# ML estimates

1. Sr$_{0.5}$Pb$_{0.5}$Zr$_{0.5}$Sn$_{0.5}$O$_{3}$/Ca$_{0.5}$Pb$_{0.5}$SnO$_{3}$ heterostructure (substrate: SrTiO$_{3}$(001)): an ML model of a dielectric-dependent hybrid with spin–orbit coupling (remark: this method failed a lab check) CBO (second layer relative to the first layer) -0.63 eV
2. intermetallic Pd$_{4}$Al$_{3}$ in R$\bar{3}$, (02$\bar{2}$7) face: ML-r2SCAN E$_{vac}$ − E$_{F}$ 4.71 eV